Surrogate-model predictions

compound; case; method; pairing energy (positive means attraction) for (Cu_i–vanadium_i)^{0} from Cu_i^{0} + vanadium_i^{0} [eV]
diamond cubic elemental silicon; Cu interstitial next to a vanadium interstitial; ML-estimated HSE; 0.93